Estimates for ideal, clean interfaces

{"formula": "CaCu5-type ThIr₅(101̄0) deposited on tetragonal TiAl₃(001)", "xc": "ML-r2SCAN+rVV10", "work of separation [J/m²]": 4.77}
{"formula": "cubic MgAu(111) deposited on trigonal Ni₂In₃(101̄0)", "xc": "ML-r2SCAN+rVV10", "work of separation [J/m²]": 2.19}
{"formula": "Mo(110) on Si3N4(10−10) (β-silicon nitride structure)", "xc": "ML-r2SCAN+rVV10", "remark": "this method failed its lab check", "work of separation [J/m²]": 3.28}
{"formula": "tetragonal Zr₃Te(110) deposited on cubic Si(100)", "xc": "ML-r2SCAN+rVV10", "remark": "this method failed a lab check: work of separation", "work of separation [J/m²]": 4.12}